Task: estimate the ML-hybrid DFT (HSE06) result for Br2 Ca1 La2 N2 (#139).
Answer: predicted least direct gap with spin-orbit coupling 2.1 eV

Task: estimate the ML-hybrid DFT (HSE06) result for Cs6 F10 I6 Sn5 (#33).
Answer: predicted least direct gap with spin-orbit coupling 2.5 eV

Q: What does ML-GW (G0W0@r²SCAN) give for Al1 Hg2 Ni1 S4 (#82)?
A: The predicted least direct gap with spin-orbit coupling is 0.8 eV.

Q: What does ML-hybrid DFT (HSE06) give for Li7 Nb8 O24 (#1)?
A: The predicted least direct gap with spin-orbit coupling is 2.5 eV.

Task: estimate the ML-hybrid DFT (HSE06) result for BeSiB2S6 (C2).
Answer: predicted least direct gap with spin-orbit coupling 3.1 eV

Q: What does ML-hybrid DFT (HSE06) give for As2 Ba2 S5 (#46)?
A: The predicted least direct gap with spin-orbit coupling is 1.7 eV.

Task: estimate the ML-r²SCAN+rVV10 result for caesium calcium iodide (#80).
Answer: predicted least direct gap with spin-orbit coupling 4.2 eV

Q: What does ML-hybrid DFT (HSE06) give for Gd2Cr3O12 (C2/c)?
A: The predicted least direct gap with spin-orbit coupling is 3.5 eV.

Q: What does ML-hybrid DFT (HSE06) give for Au1 O2 Y1 (#166)?
A: The predicted least direct gap with spin-orbit coupling is 3.3 eV.

Task: estimate the ML-hybrid DFT (HSE06) result for I1 O5 V1 (#4).
Answer: predicted least direct gap with spin-orbit coupling 3.6 eV

Task: estimate the ML-r²SCAN+rVV10 result for Ca2 Cd1 Sb2 (#62).
Answer: predicted least direct gap with spin-orbit coupling 0.5 eV

Task: estimate the ML-DFT (r2SCAN) result for Hf1 O12 P3 Ta1 (#161).
Answer: predicted least direct gap with spin-orbit coupling 4.3 eV

Task: estimate the ML-hybrid DFT (HSE06) result for Be1 Se2 Zn1 (#115).
Answer: predicted least direct gap with spin-orbit coupling 3.3 eV

Q: What does ML-hybrid DFT (HSE06) give for Cl6 Li1 Sc1 Sr1 (#149)?
A: The predicted least direct gap with spin-orbit coupling is 5.6 eV.

Task: estimate the ML-GW (G0W0@r²SCAN) result for O7 Pt2 Y2 (#227).
Answer: predicted least direct gap with spin-orbit coupling 3.3 eV

Task: estimate the ML-DFT (r2SCAN) result for B3 Cl1 Mg3 O9 Pb2 (#39).
Answer: predicted least direct gap with spin-orbit coupling 3.9 eV

Q: What does ML-hybrid DFT (HSE06) give for Ba4IrO7 (C2)?
A: The predicted least direct gap with spin-orbit coupling is 2.1 eV.

Task: estimate the ML-hybrid DFT (HSE06) result for O5 Rb2 Te2 (#14).
Answer: predicted least direct gap with spin-orbit coupling 4.2 eV

Q: What does ML-GW (G0W0@r²SCAN) give for Al4As3P (Pmm2)?
A: The predicted least direct gap with spin-orbit coupling is 2.4 eV.

Q: What does ML-GW (G0W0@r²SCAN) give for Ge2 O6 Zr1 (#15)?
A: The predicted least direct gap with spin-orbit coupling is 7.2 eV.

Q: What does ML-hybrid DFT (HSE06) give for Cs3 Pa1 S6 Sr2 (#12)?
A: The predicted least direct gap with spin-orbit coupling is 3.3 eV.

Task: estimate the ML-r²SCAN+rVV10 result for Li3OBr (Pm-3m).
Answer: predicted least direct gap with spin-orbit coupling 5.1 eV

Task: estimate the ML-hybrid DFT (HSE06) result for Br3 Cl9 F4 K4 Rb12 (#1).
Answer: predicted least direct gap with spin-orbit coupling 5.8 eV

Task: estimate the ML-r²SCAN+rVV10 result for Br4 I1 Rb1 (#140).
Answer: predicted least direct gap with spin-orbit coupling 2.1 eV

Q: What does ML-hybrid DFT (HSE06) give for Cs4 Pb2 S10 Sb2 Se2 Si1 (#2)?
A: The predicted least direct gap with spin-orbit coupling is 2.6 eV.

Task: estimate the ML-DFT (r2SCAN) result for C15H16INORu (#2).
Answer: predicted least direct gap with spin-orbit coupling 2.6 eV

Q: What does ML-hybrid DFT (HSE06) give for Ga10 Pd1 S10 (#55)?
A: The predicted least direct gap with spin-orbit coupling is 1.2 eV.

Q: What does ML-DFT (r2SCAN) give for Ba10 O25 U2 W3 (#60)?
A: The predicted least direct gap with spin-orbit coupling is 2.1 eV.

Task: estimate the ML-hybrid DFT (HSE06) result for Ba1 Bi2 La1 Se6 (#14).
Answer: predicted least direct gap with spin-orbit coupling 1.0 eV

Task: estimate the ML-hybrid DFT (HSE06) result for K3LaS3 (P213).
Answer: predicted least direct gap with spin-orbit coupling 3.8 eV

Task: estimate the ML-GW (G0W0@r²SCAN) result for B1 Bi3 O9 W1 (#173).
Answer: predicted least direct gap with spin-orbit coupling 3.9 eV

Task: estimate the ML-r²SCAN+rVV10 result for I2 Sb1 Tl1 (#69).
Answer: predicted least direct gap with spin-orbit coupling 0.8 eV